ML estimates

Th3AlGe5Rh2 (P-6) by ML-DFT-r2SCAN => DOS at E_F 0.45 per eV per atom
Tb3Cu2B4Au2C3 (I4/mmm, no. 139) by ML-DFT-r2SCAN => elastic modulus c11 253 GPa
ZnSnSbP (Cc, no. 9) by ML-DFT-r2SCAN => predicted smallest direct gap including spin–orbit coupling (SOC) 0.5 eV
Ca3Sc4O9 (P21, no. 4) by ML-DFT-HSE06 => electronic dipole polarizability 23 Å³ per formula unit